Rough figures, taken from calculations and perturbed at random.

The work of separation without relaxation that approximate r2SCAN+rVV10 assigns to the NbS2/1L h-BN junction is about 0.77 J/m².
With the approximate r2SCAN+rVV10 functional, the work of separation without relaxation for monolayer PdSe2 on Ag(100) works out to about 1.05 J/m².
Entry for crystalline Ta3Zr/a-ZrO2, with 2 O/nm² at the interface (remark: a learned potential made the glass): approximate DFT-r2SCAN ideal work of separation with unrelaxed surfaces = about 3.54 J/m².
Using approximate r2SCAN+rVV10, we find that the work of separation without relaxation for monolayer GeS on Bi(01-12) is 0.53 J/m².
The approximate r2SCAN+rVV10 functional places the work of separation without relaxation for the HfSiS/1L InSe junction at about 0.2 J/m².
